However they are worded, all statements below give machine-learned estimates of the named method's results, not calculations or measurements. Some random noise has been added.

Next is Ir(111) in contact with MoB2(01-12) (rhombohedral MoB2 structure) across an interface containing 5.8e14 atoms/cm² of N (remark: not checked against measurements), where surrogate r2SCAN puts the relaxed work of separation at 2.2 J/m2.
Estimated relaxed film-substrate work of separation for the Pt(111)/RuO2(110) (rutile structure) boundary decorated with 5.1 O atoms per square nanometre (remark: not checked against measurements) (surrogate r2SCAN): 0.9 J/m².
Our surrogate r2SCAN+rVV10 estimate of the relaxed separation work (lower of the values for leaving the impurity on the film or on the substrate) for Sb(0001)/B-ended aluminium diboride-type HfB2(0001) with an amount of Zr equivalent to 1.29 ML between film and substrate (remark: this method has passed no lab check, and failed one on pairs that react) is about 3.3 J/m2.
The surrogate r2SCAN functional places the relaxed work of separation (cost per unit area of detaching the film, with the impurity on the more favourable face) for RuAl(110) bonded to rhombohedral oxyfluoride-type YOF(0001) with 8.1 atoms/nm² of Cl in between (remark: not checked against measurements) at 0.1 J/m2.
Estimated work of separation (relaxed, with the impurity staying on whichever surface gives the lower energy) for Pd-ended PdCoO2(0001) (delafossite structure) covered first with 3.6 atoms of C per square nanometre and then with Pt(001) (remark: this method has passed no lab check, and failed one on pairs that react) (surrogate r2SCAN+rVV10): 4.4 J/m².
For the RuAl(110)/W2C(111) (ζ-Fe2N structure) interface after the addition of 6.8e14 atoms/cm² of N (remark: not checked against measurements), the relaxed separation energy per unit area expected from surrogate r2SCAN is about 2.4 J/m².
For a system consisting of the In(101)/Mo-ended cubic perovskite-type SrMoO3(001) interface with 7.6 atoms of C per square nanometre (remark: this method has passed no lab check, and failed one on pairs that react), the surrogate r2SCAN+rVV10 work of separation after relaxation is about 0.9 J/m2.
For a system consisting of the interface between Bi(0001) and YVO4(100) (zircon structure) containing 13.5 B atoms per square nanometre (remark: not checked against measurements), the surrogate r2SCAN relaxed work of adhesion is 0.0 J/m².
Surrogate r2SCAN+rVV10 puts the work of separation after relaxation for an interface holding 10.1 B atoms per square nanometre between Nb(110) and Zr-ended orthorhombic perovskite-type CaZrO3(010) (remark: this method failed a lab check: a work of adhesion's change between two substrates) at 1.8 J/m².
As for the interface between Ir(111) and MoB2(01-12) (rhombohedral MoB2 structure) containing 12.8 F atoms per square nanometre (remark: this method has passed no lab check, and failed one on pairs that react), the relaxed separation energy per unit area with surrogate r2SCAN+rVV10 comes out at about 0.72 J/m2.
Density functional theory with surrogate r2SCAN puts the work of separation after relaxation for a layer of Ru(0001) on a substrate of MoO2(100) (tugarinovite structure) with 1.1e15 F atoms per square centimetre sandwiched between them (remark: not checked against measurements) at 0.80 J/m2.
The value we adopt for the surrogate r2SCAN+rVV10 relaxed work of separation (cost per unit area of detaching the film, with the impurity on the more favourable face) of the Al3Sc(111)/HfSi(210) (FeB structure) junction incorporating 1.3e15 Zr atoms per square centimetre (remark: this method has passed no lab check, and failed one on pairs that react) is 3.0 J/m².
Surrogate r2SCAN+rVV10 interfacial work of separation for Au(111) bonded to B-ended aluminium diboride-type TiB2(0001) with 3.6 atoms of N per square nanometre in between (remark: this method has passed no lab check, and failed one on pairs that react): 1.02 J/m2.
